Formula  Symmetry  Case  Method  Result
Zn2As2S7  C2  at 300 K  ML-r2SCAN  isotopically pure lattice thermal conductivity 3.3 W/(m K)
Ba2Co2GeTe8  P21  temperature: 300  ML-r2SCAN+rVV10  isotropic average of the lattice thermal conductivity tensor at 300 K without isotopic disorder (phonon Boltzmann equation, r2SCAN meta-GGA) 0.61 W/(m K)
CaMg2S3  P-3m1, #164  at 300 K  ML-r2SCAN+rVV10  isotopically pure lattice thermal conductivity 8.2 W/(m K)
La7BiO12  Pm-3m, #221  -  ML-r2SCAN+rVV10  isotropic average of the lattice thermal conductivity tensor at 300 K without isotopic disorder (phonon Boltzmann equation, r2SCAN meta-GGA) 3.7 W/(m K)
Zn3V2O8  Cmce, #64  at 300 K  ML-r2SCAN  isotopically pure lattice thermal conductivity 3.3 W/(m K)
Rb2LiInS5  Pm-3m, #221  -  ML-r2SCAN  isotropic average of the lattice thermal conductivity tensor at 300 K without isotopic disorder (phonon Boltzmann equation, r2SCAN meta-GGA) 0.94 W/(m K)
PrNd7H8O16  R3m, #160  -  ML-r2SCAN  isotropic average of the lattice thermal conductivity tensor at 300 K without isotopic disorder (phonon Boltzmann equation, r2SCAN meta-GGA) 2.56 W/(m K)
Rb2NiH4  I4/mmm, #139  temperature: 300  ML-r2SCAN  isotropic average of the lattice thermal conductivity tensor at 300 K without isotopic disorder (phonon Boltzmann equation, r2SCAN meta-GGA) 3.4 W/(m K)
ZrAs2S6  P42/m, #84  at 300 K  ML-r2SCAN  isotopically pure lattice thermal conductivity 1.41 W/(m K)
Lu6WO12  R-3, #148  at 300 K  ML-r2SCAN  isotopically pure lattice thermal conductivity 4.0 W/(m K)
Be5Sb2Se2S2O4  P-1, #2  temperature: 300  ML-r2SCAN+rVV10  isotropic average of the lattice thermal conductivity tensor at 300 K without isotopic disorder (phonon Boltzmann equation, r2SCAN meta-GGA) 9.6 W/(m K)
La(SeO3)F  P-42m, #111  at 300 K  ML-r2SCAN  isotopically pure lattice thermal conductivity 1.97 W/(m K)